Machine-learning estimates for real and hypothetical materials:

Task: estimate the ML-r2SCAN result for melt-quenched amorphous iron-nickel-niobium (65 at.% Fe, 21 at.% Ni and 14 at.% Nb) (remark: a learned potential made the glass).
Answer: dens. 8.14 g/cc

Q: What does ML-r2SCAN with HSE06 band edges give for Ni on In's site in AcInS3 [Pnma] (remark: further charges may be stable)?
A: The trap level E_t − E_v (+1/0) is 0.54 eV.

Task: estimate the ML-HSE06 result for Zn₃ZrTi₂N₆ [Cc].
Answer: predicted energy band gap 3.14 eV

Task: estimate the ML-r2SCAN result for Zr₁₁Al₂FeSiN₅ [P3m1].
Answer: formation energy per atom -1.15 eV/atom

Task: estimate the ML-r2SCAN+U result for MnCr₈Fe₃O₂₈(010) surface [P2₁2₁2₁].
Answer: E_surf 0.47 J/m^2

Task: estimate the ML-r2SCAN+rVV10 with HSE06 band edges result for TaAs₂(201̄) on TbNiP(110) (F4̄3m) (remark: this method failed a lab check; 4f levels left out).
Answer: electron injection barrier 0.34 eV

Q: What does ML-r2SCAN give for Rb2ZnF4 [I4/mmm]?
A: The high-frequency dielectric constant ε_∞ is 2.19.

Q: What does ML-HSE06 give for Y₄Tm₉ZnS₉ [C2] (remark: 4f levels left out)?
A: The predicted energy band gap is 0.00 eV.

Q: What does ML-r2SCAN give for Mn₇PtCo₂ [P4/mmm]?
A: The compression modulus is 127 GPa.

Task: estimate the ML-r2SCAN result for Li₂HfAl [F4̄3m].
Answer: Drude plasma frequency 4.43 eV

Q: What does ML-r2SCAN give for glassy nitrogen-tellurium (31 at.% N and 69 at.% Te) (remark: a learned potential made the glass)?
A: The static dielectric constant is 31.8.

Q: What does ML-r2SCAN+rVV10 with HSE06 band edges give for ScTaO₄(110) deposited on SiC(0001) (P6₃/mmc)?
A: The valence-band edge of ScTaO₄ above that of SiC is -3.44 eV.